Estimates, from a fitted model

For each compound: ML-estimated band gap [eV]; ML-estimated volume per atom [Å³]; ML-estimated enthalpy of formation [eV atom⁻¹]
Ga2SiPb0.85Sn0.15Se6 | 2.14, 25.8, -0.63
TlCd3FeP3 | 0.81, 23.1, -0.19
Ag7Os3AuO11 | 0.96, 13.58, -0.65
IrSeO4 | 1.94, 12.99, -0.86
Ba2Ta3Bi3B2O17 | 3.41, 13.68, -2.59
Ag2Sn(AsO3)2 | 2.73, 14.23, -1.20
Ba3Fe1.88Sc0.12O5Br2 | 2.22, 19.19, -2.52
AlAgHg2Se4 | 0.97, 26.0, -0.47